All results below come from a machine-learned surrogate that estimates what the named method would give; none is a calculation or measurement. Some random noise has been added.

For Cu on Ge's site next to interstitial Au in zinc-blende SiGe (F-43m, an ordered alloy), the ML-DFT-HSE06 binding energy Eb (positive = bound) for neutral pair from neutral constituents is about 1.35 eV.
What does ML-DFT-r2SCAN give for the segregation energy (dopant energy at the best interface site minus that inside the semiconductor) of interstitial sodium at the interface that Si(111) forms with CuAl (remark: an idealized interface)? about -1.0 eV.
The ML-DFT-HSE06 binding energy Eb (neutral pair from neutral constituents, energy released on pairing) for a pair made of B at a substitutional site and interstitial Al in diamond cubic silicon is 1.7 eV.
When the (Ba_{Si}–Cu_{i}) defect complex in diamond cubic Si (Fd-3m, No. 227) is treated with ML-DFT-HSE06, the E_b (energy released on pairing) for neutral pair from neutral constituents is 2.2 eV.
The short answer is that the ML-DFT-HSE06 E_bind for neutral pair from neutral constituents (positive if bound) for the La–Sc complex (La_Si–Scᵢ) in zinc-blende GeSi (long-range-ordered alloy) is 2.5 eV.
The ML-DFT-HSE06 data give the Eb (energy released on pairing) for neutral defects for B on In's site next to Cu on In's site in bixbyite In2O3 (Ia-3) as 0.6 eV.
This section concerns tin occupying one Si site at the boundary between Si(111) and a film of MgGa2 (remark: an idealized interface), whose segregation energy (dopant energy at the best interface site minus that inside the semiconductor) in ML-DFT-r2SCAN is -0.46 eV.
Modelling the W_i defect at the interface that Si(111) forms with Sn (remark: an idealized interface) with ML-DFT-r2SCAN, one finds that the interfacial segregation energy (energy at the preferred interface site, taking the semiconductor interior as zero) is -1.43 eV.
Based on ML-DFT-HSE06, the association energy for neutral pair from neutral constituents (energy cost of separating the pair) for Nb on Ge's site next to vanadium on Ge's site in diamond-cubic Ge (Fd-3m) is estimated at 1.3 eV.
The segregation energy per dopant atom for an extra carbon atom between lattice sites at the Si(111) face beneath a layer of Rh2Si (remark: an idealized interface), according to ML-DFT-r2SCAN, is -1.5 eV.
The ML-DFT-HSE06 binding energy Eb (> 0 is attractive) for neutral defects for a Cr–Li defect pair (Cr_i–Li_Ga) in gallium monoarsenide (GaAs) is 2.2 eV.
Question: For an interface holding 13.7 atoms/nm² of manganese between Bi(0001) and polar orthorhombic hafnia-type HfO2(110) (remark: this method failed a lab check: a work of adhesion's change between two substrates), what is the relaxed work of separation (impurity left on the energetically preferred surface) in ML-r2SCAN+rVV10? Answer: about 1.4 J m⁻².
The ML-DFT-HSE06 number for the interstitial trapping energy of diamond cubic Si (Fd-3m) containing ruthenium at an interstitial site attached to a single Ge4V defect (remark: all defects neutral) is 3.7 eV.
Going by ML-DFT-HSE06, the binding energy (positive if they attract) (between neutral defects) for the complex formed by the Au interstitial and the Au interstitial in zinc-blende SiGe (modeled as an ordered alloy) should be 1.3 eV.
